However they are worded, all statements below give machine-learned estimates of the named method's results, not calculations or measurements. Some random noise has been added.

Q: What is the surrogate r2SCAN segregation energy (minimum dopant energy over interface sites minus its energy within the semiconductor) for Al substituting for Ge placed at the Tl (hcp)-on-Ge(111) interface (remark: an idealized interface)? A: -0.48 eV.
Estimated best-site segregation energy for an extra Zn atom between lattice sites at the interface that Si(111) forms with CuZn (remark: an idealized interface) (surrogate r2SCAN): -1.6 eV.
Based on surrogate r2SCAN, the segregation energy (dopant energy at the best interface site minus that inside the semiconductor) for one Nb atom in an interstitial position at the buried interface of amorphous Lu2O3-covered Ge(001) (remark: an idealized interface; a learned potential made the glass) is estimated at about -4.2 eV.
We consider an interstitial Ru atom in the interfacial region of V/Si(110) (remark: an idealized interface), for which the surrogate r2SCAN segregation energy (dopant energy at the best interface site minus that inside the semiconductor) is about -2.71 eV.
The surrogate r2SCAN data give the interface segregation energy (lowest-energy interface site minus semiconductor bulk site) for interstitial Na at the boundary between SiGe(110) and a film of Cr (remark: an idealized interface) as -0.7 eV.
Estimated bulk-to-interface transfer energy (dopant energy at the best interface site minus that in the semiconductor) for the Pt interstitial at the interface of Si(110) with an overlayer of ZrGa (relaxed from COD 1522708) (remark: an idealized interface) (surrogate r2SCAN): -2.69 eV.
Property: segregation energy per atom (most stable interface position minus a position inside the semiconductor); system: B at an interstitial site at an interface site in the PtGe2/Si(110) stack (remark: an idealized interface); surrogate r2SCAN value: -3.65 eV.
For the V3Pd (relaxed from COD 1523039)/Si(111) heterointerface hosting Bi on the Si sublattice (remark: an idealized interface), the dopant segregation energy (positive if the dopant prefers the semiconductor interior to every interface site) at the surrogate r2SCAN level of theory is -1.6 eV.
The surrogate r2SCAN data give the segregation energy per atom (most stable interface position minus a position inside the semiconductor) for the Pd/Si(001) interface with N occupying one Si site (remark: an idealized interface) as -2.8 eV.
Using surrogate r2SCAN, we find that the segregation energy per dopant atom for substitutional B at an interface site in the Nb/Si(110) stack (remark: an idealized interface) is -1.4 eV.
The surrogate r2SCAN functional places the segregation energy (negative when the best interface site is more stable than a site inside the semiconductor) for an interstitial Mn atom placed at the Nb-on-SiGe(110) interface (remark: an idealized interface) at -2.55 eV.
Density functional theory with surrogate r2SCAN puts the interface segregation energy (lowest-energy interface site minus semiconductor bulk site) for an interstitial Ti atom at the buried interface of Ga (α-gallium)-covered Si(111) (remark: an idealized interface) at -2.19 eV.
Here the segregation energy (minimum dopant energy over interface sites minus its energy within the semiconductor) for Sb occupying one Si site at the interface that Si(110) forms with TaV2 (remark: an idealized interface) is given by surrogate r2SCAN as about -1.27 eV.
The surrogate r2SCAN minimum segregation energy (interface minus semiconductor interior, at the most favourable site) for the Pd interstitial at the Ba (bcc)/Si(001) interface (remark: an idealized interface) is -2.6 eV.
